compound & space group & case & method & result \\
\hline
SrRh2Ge4 & P4/mmm & neutral Sr vacancy, Sr-rich & ML-r²SCAN & formation energy 3.0 eV \\
TaMn$_{4}$Zn intermetallic & Cmmm & - & ML-r²SCAN & shear modulus 71 GPa \\